Estimates for ideal, clean interfaces

δ-NbN(100)/rhombohedral Ca2PI(10-14) interface by ML-r²SCAN+rVV10 (remark: this method failed a lab check: work of separation) -> work of separation 0.73 J/m²
cubic ZrRh3(110)/tetragonal CaHCl(001) interface by ML-r²SCAN+rVV10 (remark: this method failed a lab check: work of separation) -> work of separation 0.75 J/m²
P63/mmc Ru(0001) on P21/m TaSe3(10-1) by ML-r²SCAN+rVV10 -> work of separation 1.39 J/m²
tetragonal TiAl(001)/cubic ScPt(110) interface by ML-r²SCAN+rVV10 -> work of separation 3.66 J/m²
Pm-3m ScRh3(111) on P-3m1 CaMg2Sb2(0001) by ML-r²SCAN+rVV10 (remark: this method failed a lab check: work of separation) -> work of separation 1.88 J/m²
P63/mmc Er(0001) on P-3m1 TiS2(0001) by ML-r²SCAN+rVV10 (remark: this method failed a lab check: work of separation) -> work of separation 3.55 J/m²
orthorhombic Pt2Ge3(100)/cubic LaPd3(111) interface by ML-r²SCAN+rVV10 -> work of separation 2.61 J/m²
tetragonal CoPt(001)/cubic Co2MnSi(111) interface by ML-r²SCAN+rVV10 -> work of separation 4.65 J/m²
fcc Pd(100)/trigonal HfTe2(0001) interface by ML-r²SCAN+rVV10 -> work of separation 1.52 J/m²
cubic LiZn(111)/fcc Pd(111) interface by ML-r²SCAN+rVV10 -> work of separation 2.96 J/m²
scheelite-type SrMoO4(001) with an Al(111) overlayer by ML-r²SCAN+rVV10 (remark: this method failed a lab check: a work of adhesion's change between two substrates) -> work of separation 0.73 J/m²
orthorhombic In4Se3(010)/orthorhombic BaPbO3(001) interface by ML-r²SCAN+rVV10 -> work of separation 0.8 J/m²
scheelite-type LiYF4(101) with a Ce(001) overlayer by ML-r²SCAN+rVV10 (remark: this method failed a lab check: a work of adhesion's change between two substrates) -> work of separation 0.85 J/m²
C2/m Ga2O3(100) on I-42d CuAlTe2(001) by ML-r²SCAN+rVV10 -> work of separation 0.25 J/m²
P6/mmm HfB2(10-11) on Pm-3m Cu3Au(111) by ML-r²SCAN+rVV10 -> work of separation 3.34 J/m²
Ta-terminated TaN(0001) (ε-TaN type) with a Ta(110) overlayer by ML-r²SCAN+rVV10 (remark: this method has passed no lab check, and failed one on pairs that react) -> work of separation 5.6 J/m²
α2-Ti3Al(10-10)/hexagonal Ru(0001) interface by ML-r²SCAN+rVV10 -> work of separation 5.15 J/m²
cubic YZn(111)/orthorhombic CuTe(001) interface by ML-r²SCAN+rVV10 -> work of separation 1.8 J/m²
tetragonal V3B2(100)/monoclinic LuTaO4(010) interface by ML-r²SCAN+rVV10 (remark: this method failed a lab check: work of separation) -> work of separation 1.52 J/m²
Pm-3m NdCd(100) on R-3m NaTmS2(10-14) by ML-r²SCAN+rVV10 (remark: this method failed a lab check: work of separation) -> work of separation 1.76 J/m²
tetragonal VNi3(101)/C15 YRh2(110) interface by ML-r²SCAN+rVV10 -> work of separation 4.75 J/m²
Pnma Ca3SiO(110) on P-3m1 SnSe2(0001) by ML-r²SCAN+rVV10 -> work of separation 1.35 J/m²
cubic BaMoO3(100)/fcc Ni(100) interface by ML-r²SCAN+rVV10 -> work of separation 2.57 J/m²
Pm-3m HoTl(110) on I-42d ZnGeP2(100) by ML-r²SCAN+rVV10 (remark: this method failed a lab check: work of separation) -> work of separation 2.08 J/m²